Estimates for ideal, clean interfaces

HfC(100) grown on ThNi₂(101̄0) by ML-predicted r²SCAN+rVV10 → work of separation 3.14 J/m²